NaRaPO$_{4}$ [P2$_{1}$/m, No. 11] by ML-r²SCAN → predicted minimum direct band gap 5.29 eV
RbCsBe$_{2}$Cl$_{6}$ [C2/c, No. 15] by ML-HSE → predicted minimum direct band gap 7.06 eV
GdC6N9 [P42/mbc] by ML-HSE → predicted minimum direct band gap 5.06 eV
TaNO$_{5}$ [C2/c, No. 15] by ML-r²SCAN → predicted minimum direct band gap 2.69 eV
LiS2(PO4)3 [C2] by ML-r²SCAN+U → predicted minimum direct band gap 6.03 eV
Rb4CrI6 [P4/mnc] by ML-r²SCAN+U+rVV10 → predicted minimum direct band gap 1.27 eV
Li2HgSiSe4 [I-42m] by ML-HSEsol → predicted minimum direct band gap 2.28 eV
C9H14CdFrN3O10 [P-1] by ML-HSE → predicted minimum direct band gap 5.93 eV
CdTiN$_{2}$ [P$\bar{1}$, No. 2] by ML-r²SCAN → predicted minimum direct band gap 1.85 eV
CsYS$_{2}$ [R$\bar{3}$m, No. 166] by ML-HSE → predicted minimum direct band gap 3.66 eV
Sc2Zn2Te3P2O6 [C2/m] by ML-HSE → predicted minimum direct band gap 1.34 eV
NaBaZr$_{2}$F$_{11}$ [Ima2, No. 46] by ML-HSE → predicted minimum direct band gap 8.72 eV
Te7H13Pb3O5 [P21] by ML-HSE → predicted minimum direct band gap 1.32 eV
RaBaMn$_{2}$O$_{6}$ [P6$_{3}$/mmc, No. 194] by ML-r²SCAN+U → predicted minimum direct band gap 2.58 eV
BaLu2SiSe6 [P4212] by ML-r²SCAN → predicted minimum direct band gap 2.24 eV
Mn$_{7}$Sn(PTe$_{4}$)$_{12}$ [P1, No. 1] by ML-HSE → predicted minimum direct band gap 0.53 eV
Hf$_{12}$O$_{23}$(O$_{2}$) [C2/m, No. 12] by ML-HSE → predicted minimum direct band gap 5.04 eV
Pt$_{4}$K$_{2}$O$_{9}$ [P$\bar{3}$c1, No. 165] by ML-HSE → predicted minimum direct band gap 2.80 eV
SrCe$_{2}$SbN$_{5}$ [I4/mcm, No. 140] by ML-HSE → predicted minimum direct band gap 2.02 eV
Ba$_{4}$Er$_{2}$Sb$_{2}$PdO$_{14}$ [Ccce, No. 68] by ML-HSE (remark: 4f levels left out) → predicted minimum direct band gap 3.59 eV
TeTiO4 [P21/c] by ML-HSE → predicted minimum direct band gap 3.47 eV
BaPrTa$_{4}$TiInO$_{16}$ [P$\bar{1}$, No. 2] by ML-HSE (remark: 4f levels left out) → predicted minimum direct band gap 4.68 eV
HfZrSi4N8 [Amm2] by ML-r²SCAN+rVV10 → predicted minimum direct band gap 2.44 eV
Eu(NH$_{3}$)(BH$_{4}$)$_{2}$ [Pnma, No. 62] by ML-r²SCAN → predicted minimum direct band gap 1.28 eV